Compound; Space group; Method; Remark; Result
tetragonal HfSc2N3(001) surface; I4/mmm; ML-r2SCAN; -; adsorption energy of CH3 calculated with the r²SCAN functional 0.37 eV
glassy Bi0.67La0.33O1.5; -; ML-r2SCAN; a learned potential made the glass; static relative permittivity εr 22.6
amorphous Al0.9Sn0.1O0.94N0.4/Si heterojunction; -; ML-r²SCAN with hybrid band edges; "a learned potential made the glass; this method failed a lab check"; electron tunneling barrier 0.50 eV
InP(111)A (F-43m) with a Pt(111) (Fm-3m) overlayer, lattice match 2; -; ML-r²SCAN+rVV10; this method failed a lab check; interfacial work of separation 2.97 J m⁻²